Estimates, from a fitted model

ML-estimated static dielectric constant:
MgNb2S6: 27.4
YbHfTaO6: 21.6
Pt3RuO8: 14.1
EuPbSe2: 35.8
NdZnO3: 24.3
Mg10H4Pt3O18: 9.5
B3PO6: 4.89
Ba2Ta4TiO14: 53